This document contains no calculations or measurements, only machine-learned estimates of what each named method would give. Some random noise has been added.

Result for substitutional Y next to substitutional Li in Ge (germanium), ML-HSE level, binding energy E$_{b}$ (energy released on pairing) for neutral defects: 2.9 eV.
For Pt on Ge's site next to interstitial O in zinc-blende SiGe (F-43m, an ordered alloy), we find the ML-HSE complex binding energy (> 0 is attractive) for neutral defects to be 0.3 eV.
The ML-HSE value of the pairing energy (neutral defects, isolated defects minus complex) for a pair made of a magnesium atom occupying a silicon lattice site and a zirconium atom occupying a germanium lattice site in zinc-blende Si0.5Ge0.5 (F-43m, no. 216, compositionally ordered alloy) is 1.9 eV.
ML-HSE puts the complex binding energy (neutral pair from neutral constituents, isolated defects minus complex) for the Se(Si)-Ni(i) complex in zinc blende Si0.5Ge0.5 (ordered alloy phase) at about 0.7 eV.
Within ML-HSE, the binding energy for neutral pair from neutral constituents (positive = bound) for interstitial Na next to interstitial O in zinc-blende SiGe (F-43m, an ordered alloy) comes to 1.2 eV.
